Machine-learning estimates, not calculations

Within surrogate r2SCAN+rVV10, LaBO3 (101) covered by ZnO (10-10) is found to have a work of separation of 1.09 J/m².